Estimates, from a fitted model

Columns: ML-estimated index of refraction; ML-estimated ΔH_f [eV per atom]; ML-estimated volume per atom [Å³]
HfSi₃C₄ 2.96 -0.34 11.47
Zn₂Rb₂S₃O₁₂ 1.57 -1.85 14.54
Mg₀.₇₂Co₀.₂₈O 1.87 -2.60 9.54
CsPtCl3 1.84 -1.29 29.5
BaNb₁.₆Ta₀.₄O₁₁P₂ 1.89 -2.88 14.49
MgLi₄I₂O₂ 1.84 -1.96 17.71
Sc₀.₁In₀.₉N 2.68 -0.28 15.22
Sn₂NdK₇Cl₁₈ 1.61 -1.95 28.9
trigonal V₂TbK₂CsO₈ (space group P-3m1) 1.79 -2.75 17.44
cubic Zr₀.₄₄Y₀.₅₆O₁.₈₉₃ (space group Fm-3m) 2.03 -3.84 12.87
Ge₂N₂S 2.21 -0.29 16.04
potassium hexafluorostannate (K₂SnF₆) 1.40 -2.98 15.23
GaNa₃O₃ 1.62 -1.96 13.70
cesium metaphosphate (CsPO₃) 1.54 -2.58 18.75
hexagonal ZrSrSi₃O₉ (space group P-6c2) 1.66 -3.35 13.58
Dy₁.₆Fe₀.₄MnNiO₆ 2.36 -2.64 10.95